Estimated by a model fitted to DFT

According to ML-predicted HSE06, the As_O-Sr_Hf pair in polar orthorhombic HfO2 has a pair binding energy (As_O(+1) + Sr_Hf(-2) → As_O–Sr_Hf(-1)) of 0.89 eV.